| Compound | Method | Remark | Result |
|---|---|---|---|
| InAs/In0.3125Al0.125Ga0.5625As0.25Sb0.75 on GaSb(001) | ML-HSE06 + SOC | this method failed a lab check | band offset CBM(In0.3125Al0.125Ga0.5625As0.25Sb0.75) − CBM(InAs) 0.68 eV |
| GaAs0.9375P0.0625/GaSb on InAs0.375P0.625(001) | ML-HSE06 + SOC | this method failed a lab check | band offset CBM(GaSb) − CBM(GaAs0.9375P0.0625) 0.73 eV |
| InxGa1−xAs (x = 0.125)/Al0.1875Ga0.8125As0.625P0.375 heterojunction (substrate: GaAs(001)) | ML-HSE06 + SOC | this method failed a lab check | band offset CBM(Al0.1875Ga0.8125As0.625P0.375) − CBM(In0.125Ga0.875As) 0.44 eV |
| In0.3125Al0.6875As0.375Sb0.625/ZnTe heterojunction (substrate: InP(001)) | ML-HSE06 + SOC | this method failed a lab check | band offset CBM(ZnTe) − CBM(In0.3125Al0.6875As0.375Sb0.625) 0.36 eV |